According to ML-HSE06 with spin–orbit coupling, In$_{0.1875}$Al$_{0.6875}$Ga$_{0.125}$P/AlP grown on GaAs(001) (remark: this method failed a lab check) has an electron barrier from the first layer into the second of -0.23 eV.